Machine-learning estimates, not calculations

At the ML-predicted HSE level, W on Hf's site next to interstitial Li in monoclinic HfO2 [P21/c] (remark: shallow levels aren't counted) shows a transition level above valence band (0/-2) of 5.14 eV.